Estimates from a network trained on simulations for real and hypothetical materials (not simulated directly).

[ML-r²SCAN] NaTiO(OH)3 (R-3): electronic permittivity = 2.89
[ML-r²SCAN] Nb3Al5SbOs2Pd8 (P4/mmm): bulk modulus = 187 GPa
[ML-r2SCAN+rVV10] amorphous Ca45Si55 (2.403 g/cc) (remark: a learned potential made the glass): formation energy = -0.24 eV/atom
[ML-HSE06 with spin-orbit coupling where it matters, over all directions] LuTlP2Cl10 (P-62m): mean electron mass = 2.03 m_e
[ML-DD-RSH-CAM] Ca3Mg5F16 (P21/c), Mg vacancy (remark: further charges may be stable): transition level above valence band (+1/0) = 2.65 eV
[ML-HSE06] Nb2O5 (P21/m), interstitial O (remark: further charges may be stable): transition level above valence band (+1/0) = 1.92 eV
[ML-r2SCAN+rVV10] Pr2O2Te(103)/MoSe2(0001) (remark: this method failed a lab check): work of separation = 0.45 J/m²
[ML-r2SCAN, quasi-harmonic to first order] C15 ScNi2: mean linear thermal expansion at 300 K by r2SCAN = 11.1 10⁻⁶/K
[ML-r2SCAN+rVV10] Ti4Fe4Ni7Pd12 (Fmmm), (110) surface plane: work function = 4.58 eV
[ML-HSE06] KLiBaMgP2 (Pmma), V_Ba center (remark: further charges may be stable): transition level above valence band (0/-1) = 0.26 eV
[ML-r²SCAN] LiZrTi8In2Sb (R3m): predicted band gap = 0.00 eV
[ML-r²SCAN] Rb3PO4 (Pmn2_1), (110) surface plane: adsorption energy of H by r2SCAN = 0.67 eV
[ML-r2SCAN+rVV10] K2Mg(NH2)4 (P-1): shear modulus = 7.7 GPa
[ML-r²SCAN] KIn3S5 (C2/m): hole mass = 1.68 m_e
[ML-HSE06] Mg7Cd6AuBa14 (R3): predicted band gap = 0.00 eV
[ML-r²SCAN] amorphous Co80Si9Sc11 (remark: a learned potential made the glass): density = 7.51 g/cm³
[ML-r2SCAN+rVV10] Sr2SnSe4 (P2_1/c): shear modulus = 16.2 GPa
[ML-HSE06] InGaO3 (P63/mmc), Sn on In's site (remark: further charges may be stable): transition level above valence band (+1/0) = 3.29 eV
[ML-r2SCAN with HSE06's shift] amorphous 54HfO2·35TiO2·11SiO2 (remark: a learned potential made the glass; this method failed a lab check): predicted Tauc gap = 4.30 eV
[ML-r²SCAN] Cr2Au6Zn (Fmmm): plasma frequency = 4.54 eV
[ML-r²SCAN] Se in Cu at 400 K: free energy of segregation to grain boundaries = -0.86 eV
[ML-r²SCAN] Zn3CuPd2Au9 (P3m1): plasma frequency = 6.53 eV
[an ML model of a dielectric-dependent hybrid with spin–orbit coupling] Ca0.5Pb0.5Zr0.75Hf0.25O3/KNb0.5Ta0.5O3 heterojunction on Ba0.5Sr0.5TiO3(001) (remark: this method failed a lab check): electron barrier from the first layer into the second = -2.14 eV
[ML-RPBE] CoCaSi (Pnma), (001) surface plane: adsorption energy of Cl by RPBE = -2.35 eV